# A fitted model's guesses for materials that may not exist (not calculations)

Within ML-r2SCAN+D4, the (0001) surface plane of Cl8GePb3 (P63/mmc) is found to have an ionization energy of 7.0 eV.